Estimates, from a fitted model

Columns: ML-estimated band-gap energy [eV]; ML-estimated θ_D [K]
CuAl0.92Ga0.08O2 3.39 601
Na3CdSbS4 2.52 225
EuLiP0.6Ta0.4Se4 1.61 187
Ba2FeTa0.95Nb0.05O6 2.29 443
InSb1.2Bi0.8S4Cl 1.63 208
RbYSe3O8 4.55 251
Tl0.2K0.8BiTe2 0.42 151
ZrGeO3 3.24 376
Sb2IBrO2 2.31 164
Bi0.999V0.99W0.01O4 2.51 305
O0.05PbSe0.95 0.26 164
Sr2C0.2Si0.8 1.05 235
Rb9NdTe6 2.46 127
Ag2SiS3 2.77 221
CrBiIO5 2.02 304
TiSi0.96Ru2Ga0.04 0.23 544